Neural-network predictions for known or invented materials

Calculations on Zr2Mn3GePt4 (C2/m) with ML-DFT-r2SCAN yield a lowest plasmon energy of 15 eV. With ML-r2SCAN with HSE06 band edges, we obtain for N on O's site in Mg3ZnC8O16 (P-1) (remark: further charges may be stable) a trap depth Ec − Et (0/−1) of 2.6 eV. Calculations on tetragonal Sr2AgY7 (#115) with ML-DFT-r2SCAN yield an absorptive part ε2 of the interband dielectric function averaged from 800 to 2500 nm of 32. Calculations on orthorhombic LaCrAs2 (#59) with ML-DFT-r2SCAN yield a crystallographic density Dx of 6.4 g cm⁻³. Calculations on Rb2BaO2 (P-3m1) with ML-r2SCAN+rVV10 shifted to the HSE06 gap yield a photovoltaic efficiency limit of a 0.5 μm film from direct optical transitions of 1 %. With ML-DFT-r2SCAN, we obtain for orthorhombic GaAsO3 (#71) (for T = 300 K) a wavenumber below which vibrational modes carry 50% of the heat current of 59 1/cm. Calculations on rhombohedral Tl2BiMnCl6 (#146) with ML-r2SCAN+rVV10 yield an ab-plane effective electron mass of 1.2 m_0. Calculations on tetragonal YMg4Ni2 (#136) with ML-DFT-r2SCAN yield a perceptual lightness L* of 84. Calculations on monoclinic ordered Ba0.25Sr0.25Ca0.5YGaO4 (#6) with ML-DFT-r2SCAN yield a splitting of the top two valence bands of 0.01 eV. With ML-DD-RSH-CAM, we obtain for Va_O in triclinic Cu2Se3O6 (#2) (remark: further charges may be stable) a trap depth Ec − Et (0/−1) of 0.9 eV. Calculations on the CdS0.375Se0.5625Te0.0625/Cd0.875Mg0.125S0.4375Se0.5625 heterojunction, coherently strained to (001)-oriented In0.75Al0.25As with ML-HSE06 + spin-orbit coupling yield an estimated band gap of Cd0.875Mg0.125S0.4375Se0.5625 of 1.9 eV. With ML-DFT-r2SCAN, we obtain for SrY8Ga6NiRh2 (P2/m) a smallest principal plasma frequency of 1.6 eV.